Estimates for ideal, clean interfaces

Compound & Theory & Remark & Ideal work of separation [J/m²] \\
\hline
P63/mmc PtSb(10-10) on C2/c BiO2(100) & ML-estimated r2SCAN+rVV10 & this method failed a lab check: work of separation & 0.9 \\
ThSe₂(100) [Pnma] covered by LaMg₃(110) [Fm3̄m] & ML-estimated r2SCAN+rVV10 & this method failed a lab check: work of separation & 1.2 \\
InAs(110) [F4̄3m] covered by Cs₂GeF₆(110) [Fm3̄m] & ML-estimated r2SCAN+rVV10 & - & 0.3 \\
Ca₄P₂O(001) [I4/mmm] covered by Mo(110) [Im3̄m] & ML-estimated r2SCAN+rVV10 & this method failed a lab check: work of separation & 1.6 \\
Fm-3m Ca(110) on C2/m NbAs2(001) & ML-estimated r2SCAN+rVV10 & - & 3.4 \\
Cu₂ZnGeSe₄(001) [I4̄2m] covered by Ir(100) [Fm3̄m] & ML-estimated r2SCAN+rVV10 & this method failed a lab check: work of separation & 2.2 \\
CdTe(110) [F4̄3m] covered by BaMgF₄(010) [Cmc2₁] & ML-estimated r2SCAN+rVV10 & - & 0.2 \\
Cr₂AlC(0001) [P6₃/mmc] covered by V₂GaC(0001) [P6₃/mmc] & ML-estimated r2SCAN+rVV10 & - & 6.8 \\